# Properties predicted by machine learning

ML-HSE predicts that Co$_{\mathrm{Al}}$ in potassium aluminate (space group #166) (remark: further charges may be stable) has an E(+/0) - E$_{VBM}$ of 0.78 eV. ML-HSE predicts that N$_{\mathrm{O}}$ in niobium dioxide (space group #88) (remark: further charges may be stable) has an E(+/0) - E$_{VBM}$ of 0.37 eV. ML-r2SCAN with HSE06 band edges predicts that N$_{\mathrm{O}}$ in Sb$_{14}$O$_{16}$(SeO$_4$)$_5$ (space group #5) (remark: further charges may be stable) has an E(+/0) - E$_{VBM}$ of 0.60 eV. ML-HSE gives Zr$_{\mathrm{Mg}}$ in CuMg$_2$AlSe$_4$ (space group #121) (remark: further charges may be stable) an E(+/0) - E$_{VBM}$ of 1.70 eV. ML-HSE predicts that As vacancy in Cd2SnSiAs4 (space group I-4) (remark: further charges may be stable) has an E(+/0) - E$_{VBM}$ of 0.62 eV. ML-HSE predicts that Al$_{\mathrm{Mg}}$ in Mg$_2$GaSbN$_4$ (space group #31) (remark: further charges may be stable) has an E(+/0) - E$_{VBM}$ of 2.63 eV. ML-HSE predicts that Al$_{\mathrm{Zn}}$ in Zn$_3$Cd$_2$HgTe$_4$S$_2$ (space group #82) (remark: further charges may be stable) has an E(+/0) - E$_{VBM}$ of 1.52 eV. ML-HSE predicts that N on O's site in Rh2O3 (space group Pbcn) (remark: further charges may be stable) has an E(+/0) - E$_{VBM}$ of 0.28 eV. ML-r2SCAN with HSE06 band edges predicts that Tm on Ag's site in AgInS2 (space group I-42d) (remark: further charges may be stable; 4f levels left out) has an E(+/0) - E$_{VBM}$ of 1.45 eV. ML-DD-RSH-CAM predicts that As$_{\mathrm{Se}}$ in BSe$_3$ (space group #2) (remark: further charges may be stable) has an E(+/0) - E$_{VBM}$ of 0.61 eV. ML-DD-RSH-CAM predicts that H$_{\mathrm{i}}$ in stibiocolumbite (NbSbO$_4$) (remark: further charges may be stable) has an E(+/0) - E$_{VBM}$ of 3.40 eV. ML-HSE gives a vacancy on the Mo sublattice in Pb2MoCoO6 (space group R3m, No. 160) (remark: further charges may be stable) an E(+/0) - E$_{VBM}$ of 0.62 eV.